Calculated results with some random noise added

We ran approximate HSE06 on a pair made of a Ga-site vacancy and F in an interstitial position in gallium nitride (GaN) (remark: v_Ga–F_i can rearrange into a lower defect; F_i can rearrange into a lower defect) and found that its binding energy (V_Ga⁻ + F_i⁻ ⇌ (V_Ga–F_i)²⁻, isolated defects minus complex) is 1.01 eV.

We ran approximate HSE06 on interstitial Mn (Mn_i) diffusion in monoclinic hafnium oxide (+2 charge state, unpaired electrons: 3) (remark: If the spin changes on the way, to 5 unpaired electrons, the barrier in r2SCAN could be as low as 2.97 eV; If the spin changes on the way, to 5 unpaired electrons, the barrier in HSE06 could be as low as 2.69 eV) and found that its [1 0 1] migration barrier is 3.69 eV.

When a pair made of a C substitutional on Al and a Cl substitutional on O in alpha-alumina is calculated with approximate HSE06 (remark: C_Al–Cl_O(-4) can rearrange into a lower defect; C_Al–Cl_O(-4) has rearranged away from the named sites; C_Al–Cl_O(-4) may not be converged; C_Al–Cl_O can rearrange into a lower defect; the host may rearrange around C_Al(-3); the host may rearrange around Cl_O(-1)), the binding energy (C_Al³⁻ + Cl_O⁻ ⇌ (C_Al–Cl_O)⁴⁻, isolated defects minus complex) is 5.94 eV.

We ran approximate HSE06 on a pair made of a F substitutional on O and a Ti substitutional on Hf in monoclinic ordered Hf0.5Zr0.5O2 [No. 7] (ordered alloy structure) and found that its binding energy (F_O⁺ + Ti_Hf⁰ ⇌ (F_O–Ti_Hf)⁺, isolated defects minus complex) is -0.12 eV.

We ran approximate HSE06 on a pair made of a Sc substitutional on Al and a N interstitial in aluminum nitride (AlN) and found that its transition level ε(-/3-) measured from the VBM is 4.98 eV.

When S on C's site next to S on C's site in 4H-SiC [P63mc] is calculated with approximate HSE06, the binding energy (n-type limit, E_F = E_c, isolated defects minus complex) is 0.12 eV.

When a pair made of an Al substitutional on Ga and Li in an interstitial position in beta-gallium oxide [No. 12] is calculated with approximate HSE06, the binding energy (E_F = E_v + E_g/2, isolated defects minus complex) is 0.45 eV.

When a pair made of an Y substitutional on Zr and an Y substitutional on Zr in monoclinic zirconia [No. 14] is calculated with approximate HSE06, the binding energy (Y_Zr⁰ + Y_Zr⁰ ⇌ (Y_Zr–Y_Zr)⁰, isolated defects minus complex) is 1.23 eV.

We ran approximate HSE06 on a pair made of Zn at a substitutional site and Na in an interstitial position in silicon (Si) (remark: at or just beyond a band edge in HSE06) and found that its transition level ε(+/0) measured from the VBM is -0.1 eV.

We ran approximate HSE06 on a pair made of a F substitutional on O and a Si-site vacancy in zircon-type hafnium silicate (remark: the host may rearrange around F_O–v_Si(0); F_O–v_Si can rearrange into a lower defect) and found that its transition level ε(0/3-) measured from the VBM is 2.83 eV.

When a pair made of a Si substitutional on In and an In-site vacancy in bixbyite indium oxide is calculated with approximate HSE06 (remark: the host may rearrange around Si_In–v_In(+3); the host may rearrange around Si_In–v_In(+2)), the transition level ε(3+/2+) measured from the VBM is 0.34 eV.

We ran approximate HSE06 on a pair made of a P substitutional on Si and a Zr substitutional on Si in low quartz (silica) and found that its binding energy (neutral defects, isolated defects minus complex) is -0.12 eV.

We ran approximate HSE06 on a pair made of a Ti-site vacancy and H in an interstitial position in rutile titanium dioxide [No. 136] (remark: sensitive to the host's soft mode) and found that its binding energy (V_Ti⁴⁻ + H_i⁺ ⇌ (V_Ti–H_i)³⁻, isolated defects minus complex) is 1.02 eV.

We ran approximate r2SCAN on diffusion of O-site S via O vacancies in tetragonal tin monoxide (+2 charge state) and found that its migration barrier in the (0 0 1) plane is 1.08 eV.

When F on O's site next to a vacancy of Ge in α-quartz GeO2 [P3121] is calculated with approximate HSE06 (remark: F_O–v_Ge can rearrange into a lower defect; v_Ge can rearrange into a lower defect), the binding energy (F_O⁺ + V_Ge²⁻ ⇌ (F_O–V_Ge)⁻, isolated defects minus complex) is 3.64 eV.